# Properties predicted by machine learning for known or invented materials (not first-principles results)

monoclinic F11La8N7 (C2/m) was studied in ML-HSE, where its estimated band gap Eg equals 2.5 eV.

monolayer PtTe2 on ZrSiTe was studied in ML-r²SCAN+rVV10 with HSE06 band edges (remark: this method failed a lab check), where its ΦBn equals 0.9 eV.

The (111) surface of BiYO3 (C2/c) (from the bulk band edges) was studied in ML-r²SCAN, where its VBM depth below vacuum equals 5.5 eV.

Within ML-r²SCAN+rVV10, SrHg (111) grown on rhombohedral Al2O3 (0001) (remark: this method failed a lab check) is found to have an ideal work of separation of 1.9 J/m2.

Ba3TiO5 (P4/nmm) (at 300 K) was studied in ML-r²SCAN, where its lattice thermal conductivity κl in the absence of isotopic disorder equals 1.6 W/m·K.

Pd(111) on TaSi2(0001) (C40 structure) was studied in ML-r²SCAN+rVV10 (remark: this method failed a lab check), where its ideal work of separation equals 4.9 J/m2.

Within ML-r²SCAN with hybrid band edges, an amorphous Sc0.9Pd0.1O1.55 gate dielectric on 1L-MoS2 (remark: a learned potential made the glass; this method failed a lab check) is found to have a conduction band discontinuity ΔEc (positive if higher in Sc0.9Pd0.1O1.55) of 2.2 eV.

Within ML-r²SCAN with hybrid band edges, an amorphous B0.5In0.5O0.91N0.39 gate dielectric on GaN (remark: a learned potential made the glass; this method failed a lab check) is found to have a conduction band discontinuity ΔEc (positive if higher in B0.5In0.5O0.91N0.39) of 0.0 eV.

ZnO (000-1) covered by Hf3Rh5 was studied in ML-r²SCAN with HSE06 band edges (remark: this method failed a lab check), where its ΦBn equals 0.1 eV.

Within ML-r²SCAN, a neutral Pd vacancy in PdSi4 (P3121) (Pd-rich) is found to have a formation energy of 2.9 eV.

the orthorhombic FeRhSc(100) surface (Imma) was studied in ML-r²SCAN, where its work function φ equals 3.8 eV.

Within ML-r²SCAN with HSE06's shift, amorphous aluminum yttrium oxynitride (Y/(Al+Y) = 0.4, N/(N+O) = 0.12) (remark: a learned potential made the glass; this method failed a lab check) is found to have an estimated Tauc band gap of 4.7 eV.